A fitted model's guesses for real and hypothetical materials (not calculations).

When Mo(O$_{2}$)F$_{5}$ [Immm] is calculated with ML-r2SCAN+rVV10, the predicted bandgap energy is 0.1 eV.

We ran ML-vdW-DF3-opt2 on Tm4BS3 [Cmmm] (remark: 4f levels left out) and found that its predicted bandgap energy is 0.0 eV.

We ran ML-r2SCAN+U on Co3SnBi2P5O22 [P-1] and found that its predicted bandgap energy is 1.3 eV.

When Co$_{4}$Ni$_{7}$Rh [P$\bar{1}$] is calculated with ML-DFT (r2SCAN), the predicted bandgap energy is 0.0 eV.